| Formula | Symmetry | Case | Theory | Remark | Result |
|---|---|---|---|---|---|
| CaSeO4 | Cmce | - | ML-r²SCAN | - | ε(0) 7.2 |
| PtPb4 | Ccce | (312) surface | an ML model of the study of adsorption in HSE06+D4 (starting from r²SCAN's structures) | - | C adsorption energy (HSE06+D4) 4.31 eV |
| AsB2Ti5 | No. 140 | (100) facet | an ML model of the study of adsorption in HSE06 (starting from r²SCAN+rVV10's structures) | - | ΔE_ads(CO) at the HSE06 level -3.57 eV |
| B-terminated MoB2(0001) covered by Os(0001) | - | - | ML-r²SCAN+rVV10 | this method failed a lab check | ideal work of separation (W_sep) 4.51 J m-2 |
| a-SiO2/(Pa,Tl)Ox/a-HfO2 (Pa:Tl = 50:50 in the interlayer) | - | - | ML-r²SCAN | a learned potential made the glass; this method failed a lab check; the HfO2 is largely crystalline | threshold-voltage change (ΔVTH) -0.581 V |
| amorphous Zr62Ba16Nb14Sc8 oxide | - | - | ML-r²SCAN+rVV10 | a learned potential made the glass | formation energy relative to the pure elements -3.52 eV/atom |
| O11S3SnSr2 | No. 14 | (011) facet, from the bulk band edges | ML-HSE | - | ionization potential (IP) 7.25 eV |
| Cu3(PO4)2 | P21/c | - | ML-r²SCAN+U and HSE06 | - | electronic part of the relative permittivity (εel) 3.34 |
| LaP2Rb3S8 | No. 4 | S(i) | ML-HSE | further charges may be stable | transition level ε(+/0) measured from the VBM 0.50 eV |
| cubic LaAlO3(100)/trigonal SiO2(10-11) heterojunction, coincidence cell 2 | - | - | ML-r²SCAN+rVV10 with HSE06 band edges | - | VBO (film − the substrate) 1.65 eV |
| CdCl2FRb | No. 123 | - | ML-r²SCAN and r²SCAN+rVV10 | - | ε(0) 10.4 |
| a-SiO2/Cu interface | - | - | ML-r²SCAN | a learned potential made the glass | work of separation W_sep without relaxation 0.46 J m-2 |
| amorphous B49H10O41 (density 2.595 g/cm³) | - | - | ML-r²SCAN | a learned potential made the glass | εs 8.1 |
| β-In0.5Ga1.5O3/β-Al0.75In0.5Ga0.75O3 on β-Al0.5Ga1.5O3(−201) | - | - | an ML model of a dielectric-dependent hybrid + spin-orbit coupling | this method failed a lab check | CBO (second layer − the first layer) 0.36 eV |
| O20Sn7Ti3 | No. 65 | Mo(Ti) | ML-r²SCAN with HSE06 band edges | further charges may be stable | transition level ε(+/0) measured from the VBM 2.54 eV |
| BeRbScTe3 | No. 63 | - | ML-r²SCAN+rVV10 | - | formation energy -1.13 eV/atom |
| Pr6Tl2RhSeO12 | C2/m | - | ML-r²SCAN | - | electronic part of the relative permittivity (εel) 5.83 |
| C18Ca10Mn13 | No. 217 | - | ML-r²SCAN | - | formation energy -0.12 eV/atom |
| Cd4OS2Te | No. 121 | - | ML-r²SCAN | - | ε_elec from r2SCAN 6.63 |
| amorphous SiO2/HfO2 with an oxide layer of 75% U and 25% Tl | - | - | ML-r²SCAN | a learned potential made the glass; this method failed a lab check; the HfO2 is largely crystalline | threshold-voltage change (ΔVTH) -0.397 V |
| Al41Fe59 glass | - | - | ML-r²SCAN | a learned potential made the glass; the modulus is about 15% above a fully relaxed glass's | Young modulus 136 GPa |
| Dy2TeSe2 | Immm | - | ML-r²SCAN and r²SCAN+rVV10 | - | ε(0) 14.7 |
| SrMgCu2Ge2 | P-3m1 | - | ML-r²SCAN | - | formation energy -0.37 eV/atom |
| Ba5O6Sr | No. 12 | - | ML-GGA-PBEsol | - | formation energy -2.62 eV/atom |